{"formula": "cadmium in platinum at 700 K", "xc": "ML-DFT (r2SCAN)", "free energy of segregation to grain boundaries [eV]": -0.20}
{"formula": "Ag3As2Na2Rb", "sg": "R-3m, no. 166", "case": "N_As, at the allowed chemical potentials that minimize its formation energy", "xc": "ML-r2SCAN+rVV10 with HSE06 band edges", "remark": "further charges may be stable", "formation energy with Fermi level in mid gap [eV]": 2.91}
{"formula": "AgCaGa2Y", "sg": "P4_2/nmc, no. 137", "xc": "ML-DFT (r2SCAN)", "bulk modulus [GPa]": 61}
{"formula": "Ni17Sr2", "sg": "R-3m, no. 166", "xc": "ML-DFT (r2SCAN)", "energy of formation [eV/atom]": 0.03}
{"formula": "LiNd7MnNb16O34", "sg": "P4mm", "case": "(102) surface", "xc": "ML-DFT (r2SCAN)", "surface energy [J/m2]": 1.51}
{"formula": "interface of β-Ga0.5Al1.5O3 with β-AlGa0.75In0.25O3, coherently strained to (−201)-oriented β-Al0.25Ga1.75O3", "xc": "an ML model of a dielectric-dependent hybrid+SOC", "remark": "this method failed a lab check", "hole barrier from the first layer into the second [eV]": -0.34}
{"formula": "AlAs4In3", "sg": "P-43m, no. 215", "case": "Co_In, at the allowed chemical potentials that minimize its formation energy", "xc": "ML-r2SCAN+rVV10 with HSE06 band edges", "remark": "further charges may be stable", "formation energy with Fermi level in mid gap [eV]": 1.44}
{"formula": "film of YGa on Ga2AsSb(001)", "xc": "ML-DFT (r2SCAN)", "interface energy [J/m²]": -0.44}
{"formula": "IrRh3Y4", "sg": "P4/mmm, no. 123", "xc": "ML-DFT (r2SCAN)", "shear modulus [GPa]": 38.8}
{"formula": "Tm3O4F", "sg": "C2/m", "xc": "ML-DFT (r2SCAN)", "energy of formation [eV/atom]": -3.92}
{"formula": "amorphous La54Y24Al22 oxynitride with 53% N", "xc": "ML-DFT (r2SCAN)", "remark": "a learned potential made the glass", "static dielectric constant": 24.6}
{"formula": "Ga31Te", "sg": "Pm-3m, no. 221", "xc": "ML-DFT (r2SCAN)", "bulk modulus [GPa]": 57}